To the reader: each result here is what a machine-learned model estimates the named functional would give, not a calculation or measurement. Some random noise has been added.

The ML-estimated HSE06 number for the pairing energy (neutral defects, isolated defects minus complex) of the complex formed by a Mg atom occupying a Ge lattice site and a Si atom occupying a Ge lattice site in rutile GeO2 is about 0.7 eV.
When a vacancy of La next to interstitial H in rhombohedral LaAlO3 (R-3c) is treated with ML-estimated HSE06, the binding energy (positive if they attract) (between neutral defects) is 4.52 eV.
The value we adopt for the ML-estimated HSE06 binding energy E_b for neutral defects (positive means attraction) of H_i-S_O in bromellite (BeO) is about 0.0 eV.
System: the As-Sc pair (As_N–Sc_i) in AlN (aluminum nitride); functional: ML-estimated HSE06; binding energy (positive if they attract) (between neutral defects): about 0.9 eV.
With ML-estimated HSE06, the binding energy (positive if they attract) (between neutral defects) for the Sc-Ta pair (Sc_Ti–Ta_Ti) in rutile titanium(IV) oxide (P42/mnm) is 3.1 eV.
Question: For a lithium–cobalt defect pair (Li_Mo–Co_i) in 2H-MoS2 (P63/mmc, No. 194), what is the association energy (neutral defects, energy cost of separating the pair) in ML-estimated HSE06? Answer: about 2.6 eV.
Here the complex binding energy (neutral defects, > 0 is attractive) for a titanium interstitial defect adjacent to a nickel atom occupying an aluminum lattice site (Ti_i–Ni_Al) in zinc-blende AlAs (F-43m) is given by ML-estimated HSE06 as 1.9 eV.
Method: ML-estimated HSE06; property: binding energy (positive if they attract) (between neutral defects); structure: the Li_i–H_Te center in zinc-blende CdTe (F-43m); value: 0.5 eV.
Density functional theory with ML-estimated HSE06 puts the E<sub>b</sub> (isolated defects minus complex) for neutral pair from neutral constituents for a defect pair of tantalum at an interstitial site and substitutional carbon on the oxygen site in beta-Ga<sub>2</sub>O<sub>3</sub> at 4.0 eV.
Within the ML-estimated HSE06 approximation, the binding energy (positive if they attract) (between neutral defects) for P on O's site next to Re on Ce's site in ceria (CeO2) (Fm-3m) takes the value 1.96 eV.
We report the ML-estimated HSE06 binding energy (positive if they attract) (between neutral defects) for the H-Te pair (H(i)–Te(O)) in wurtzite beryllium monoxide as -0.5 eV.
The short answer is that the ML-estimated HSE06 pairing energy (positive means attraction) for neutral defects for the (Na_i + N_O) complex in alpha-Al2O3 is 5.1 eV.
In the ML-estimated HSE06 description of one Sb atom in place of a host S atom and an adsorbed Mo atom on neighbouring sites in ML WS$_{2}$, the pair binding strength (energy by which the neutral pair lies below its separate neutral constituents) is about 1.70 eV.
We consider the S–W complex (S_i–W_i) in zircon-type HfSiO4, for which the ML-estimated HSE06 E_b (positive if bound) for neutral pair from neutral constituents is about 5.5 eV.
The ML-estimated HSE06 value of the pairing energy (neutral defects, positive = bound) for a Co substitutional on Ti neighboring a H substitutional on O in tetragonal SrTiO₃ (#140) is 1.21 eV.
